Surrogate-model predictions

compound & space group & case & method & result \\
\hline
zinc-blende ZnTe & - & As_Zn-V_Zn pair & ML-predicted HSE06 & association energy for As_Zn(0) + v_Zn(-2) → As_Zn–v_Zn(-2) 0.15 eV \\
zinc-blende GaAs & F-43m & gallium at an arsenic site next to substitutional sodium on the gallium sublattice & ML-HSE06 & binding energy of the pair in charge state -1 1.09 eV \\
crystalline InGaZnO4, with Ga and Zn ordered in rows & - & boron substituting for indium paired with an extra, interstitial lithium atom & ML-estimated HSE06 & charge-conserving binding energy for B_In(+1) + Li_i(+1) → B_In–Li_i(+2) 0.34 eV \\
diamond cubic Si & Fd-3m & interstitial cobalt next to interstitial lithium & ML-predicted HSE06 & binding energy (positive if they attract) (Co_i(+1) + Li_i(+1) → Co_i–Li_i(+2)) -0.28 eV \\
bixbyite In2O3 & Ia-3 & Ga_In-K_In complex & ML-HSE06 & reaction energy gain for Ga_In(0) + K_In(+2) → Ga_In–K_In(+2) 0.71 eV \\
monoclinic ZrO2 & - & magnesium atom occupying a zirconium site beside substitutional lithium on the zirconium sublattice & ML-predicted HSE06 & binding energy (positive if they attract) (between neutral defects) 1.13 eV \\
In0.5Ga0.5As, with In and Ga in alternate (001) planes (the real alloy is mostly random) & - & Zn substituting for Ga with F at a site normally held by As as its nearest neighbour & estimated HSE06 & equilibrium binding energy at the valence band's top 1.06 eV \\
germanium & - & 1NN complex of the Si_Ge substitutional defect with Zn at a site normally held by Ge & estimated HSE06 & binding energy (positive if they attract) (between neutral defects) -0.05 eV \\